formula  symmetry  case  theory  remark  result
Sr2Ca3Ni5O10  C2  -  ML-r²SCAN+U  -  hole mass 3.3 m_e
Pd₂RuF₈  C2/m, no. 12  F interstitial (Fᵢ)  ML-r²SCAN with HSE06 band edges  further charges may be stable  transition level above valence band (0/-1) 1.45 eV
NbZr₃O₈  Cm, no. 8  -  ML-r²SCAN+U  without LO-TO splitting  top optical phonon 799 cm-1
Co₆CuTi₅  Immm, no. 71  -  ML-r²SCAN  -  shear modulus 90 GPa
1L Bi₂Se₃ supported on Os (10-10)  -  -  ML-r²SCAN+rVV10 with HSE06 band edges  this method failed a lab check  electron barrier -0.41 eV
Cs₃LuF₆  P-6, no. 174  -  ML-r²SCAN  -  mean electron mass 0.50 m_e
MgSrSnF6  P-31c  (11-20) surface, from the bulk band edges  ML-HSE  -  ionization energy 6.67 eV
SrYPd₄Mg₂  Pmc2₁, no. 26  -  ML-r²SCAN  -  energy of formation -0.71 eV/atom
Mg-doped Ag at 550 K  -  -  ML-r²SCAN  -  free energy of segregation to grain boundaries -0.14 eV
Ni₂P/AlGaAs₂ (001) interface  -  -  ML-r²SCAN with HSE06 band edges  this method failed a lab check  electron barrier 1.02 eV
HgSnSe  P21/m  (110) surface  ML-r²SCAN+rVV10  -  surface energy 0.32 J/m2
ZnₓMg₁₋ₓSe (x = 0.75)/Zn₀.₉₃₇₅Mg₀.₀₆₂₅S₀.₃₁₂₅Se₀.₆₈₇₅ heterojunction on a (110) GaAs substrate  -  -  ML-HSE06+SOC  this method failed a lab check  hole barrier from the first layer into the second 0.01 eV
ThSnO₄  Pmc2₁, no. 26  -  ML-PBE0  -  electronic permittivity 4.13
BaMo(BO3)2  R-3  -  ML-HSE  -  electronic permittivity 3.54
In₂Pd₃GaSn₄  P-4m2, no. 115  -  ML-r²SCAN  -  plasma frequency 5.24 eV
ZrTiNbO4  P2/m  -  ML-r²SCAN  -  shear modulus 92 GPa
PbFCl-type NdOCl  -  S dopant on a Cl site (SCl), at the allowed chemical potentials that minimize its formation energy  ML-r²SCAN with HSE06 band edges  further charges may be stable  formation energy with Fermi level in mid gap 0.36 eV
orthorhombic Pd₃B (001) on top of cubic antiperovskite Ca₃PN (110)  -  -  ML-r²SCAN+rVV10 with HSE06 band edges  this method failed a lab check  electron barrier 1.51 eV
a-SiO₂/a-HfO₂ interface with Ba–P oxide interlayer (cation ratio 50:50, total cation dose 3.6×10¹⁴ cm⁻²)  -  -  ML-r²SCAN  a learned potential made the glass; this method failed a lab check; the HfO2 is largely crystalline  threshold shift -0.846 V
BeCd₃Se₄  P-43m, no. 215  Al dopant on a Be site (AlBe)  ML-HSE  further charges may be stable  transition level above valence band (+1/0) 2.09 eV
PbC3O8  Immm  -  ML-r²SCAN  -  electronic permittivity by r2SCAN 3.15
Lu₂MnO₅ (1 1 0)  Cmcm, no. 63  -  ML-r²SCAN  -  ionization energy 5.37 eV
Sr₂Cr₂Ga₃Ag₃Ir₄ (0 1 2)  Pmm2, no. 25  -  ML-r²SCAN  -  work function 3.69 eV
Y₂Sc₃TaTi₅Pd₃Rh  Pbam, no. 55  -  ML-r²SCAN  -  shear modulus 41.5 GPa